A fitted model's guesses (not simulated directly).

orthorhombic YF$_3$(010) deposited on cubic BAs(110) by ML-r²SCAN+rVV10 (remark: this method failed a lab check) -> W$_{sep}$ 0.34 J/m2
rhombohedral Bi$_2$GeTe$_4$(0001) deposited on tetragonal SnO$_2$(101), fit 2 by ML-r²SCAN+rVV10 (remark: this method failed a lab check) -> W$_{sep}$ 0.42 J/m2
rhombohedral YOF(0001) deposited on cubic Rb$_2$S(110), fit 3 by ML-r²SCAN+rVV10 (remark: this method failed a lab check) -> W$_{sep}$ 0.41 J/m2
Pm-3m SrTl(110) on P63mc MgTe(10-10) by ML-r²SCAN+rVV10 (remark: this method failed a lab check) -> W$_{sep}$ 0.78 J/m2
ilmenite-type CaSnO$_3$(01$\bar{1}$2) deposited on MoSi2-type OsAl$_2$(001) by ML-r²SCAN+rVV10 (remark: this method failed a lab check) -> W$_{sep}$ 2.54 J/m2
hexagonal BN(0001) deposited on 2H-AgAlO$_2$(10$\bar{1}$0) by ML-r²SCAN+rVV10 (remark: this method failed a lab check) -> W$_{sep}$ 0.40 J/m2
trigonal HfS$_2$(0001) deposited on tetragonal Cs$_2$HgO$_2$(101), fit 2 by ML-r²SCAN+rVV10 (remark: this method failed a lab check) -> W$_{sep}$ 0.25 J/m2
tetragonal Zr$_5$Te$_4$(110) deposited on L10 MnPt(110) by ML-r²SCAN+rVV10 (remark: this method failed a lab check) -> W$_{sep}$ 1.94 J/m2
R-3m MgAl2Se4(0001) on R-3m RbLuS2(0001) by ML-r²SCAN+rVV10 (remark: this method failed a lab check) -> W$_{sep}$ 0.19 J/m2
Fm-3m BaF2(111) on P-3m1 La2O2S(0001) by ML-r²SCAN+rVV10 (remark: this method failed a lab check) -> W$_{sep}$ 0.90 J/m2
trigonal AgScSe$_2$(10$\bar{1}$2) deposited on orthorhombic Sr$_2$Ta$_2$O$_7$(010) by ML-r²SCAN+rVV10 (remark: this method failed a lab check) -> W$_{sep}$ 0.78 J/m2
P-6m2 WC(10-10) on Cmcm Gd3NbO7(111) by ML-r²SCAN+rVV10 (remark: this method failed a lab check) -> W$_{sep}$ 1.53 J/m2
rhombohedral LiPb(11$\bar{2}$0) deposited on tetragonal CaO$_2$(001) by ML-r²SCAN+rVV10 (remark: this method failed a lab check) -> W$_{sep}$ 3.65 J/m2
cubic BaF$_2$(110) deposited on cubic PbS(100) by ML-r²SCAN+rVV10 (remark: this method failed a lab check) -> W$_{sep}$ 0.40 J/m2
P4/nmm CaHI(001) on C2/m La2O3(100) by ML-r²SCAN+rVV10 (remark: this method failed a lab check) -> W$_{sep}$ 0.27 J/m2
R3c BiAlO3(11-20) on I-4 ZnGa2Te4(001), fit 2 by ML-r²SCAN+rVV10 (remark: this method failed a lab check) -> W$_{sep}$ 1.03 J/m2
monoclinic CuAl(11$\bar{2}$) deposited on cubic BeS(110) by ML-r²SCAN+rVV10 (remark: this method failed a lab check) -> W$_{sep}$ 0.72 J/m2
fcc Pd(100) deposited on cubic ScSb(100) by ML-r²SCAN+rVV10 (remark: this method failed a lab check) -> W$_{sep}$ 3.12 J/m2
hexagonal BaAg$_5$(11$\bar{2}$1) deposited on D88 Ti$_5$Si$_3$(10$\bar{1}$1) by ML-r²SCAN+rVV10 (remark: this method failed a lab check) -> W$_{sep}$ 2.24 J/m2
I4/mmm TiAl3(001) on P42/mnm V8N(210), fit 4 by ML-r²SCAN+rVV10 (remark: this method failed a lab check) -> W$_{sep}$ 4.36 J/m2
orthorhombic Sb$_2$S$_3$(100) deposited on monoclinic MgV$_2$O$_6$(001) by ML-r²SCAN+rVV10 (remark: this method failed a lab check) -> W$_{sep}$ 0.31 J/m2
C2/m TaSb2(10-1) on F-43m NbFeSb(110), fit 2 by ML-r²SCAN+rVV10 (remark: this method failed a lab check) -> W$_{sep}$ 1.91 J/m2
hexagonal Mg(0001) deposited on rhombohedral ZnTiO$_3$(10$\bar{1}$4) by ML-r²SCAN+rVV10 (remark: this method failed a lab check) -> W$_{sep}$ 1.23 J/m2
I4/mmm In(110) on Cmcm LaRh(010) by ML-r²SCAN+rVV10 (remark: this method failed a lab check) -> W$_{sep}$ 1.84 J/m2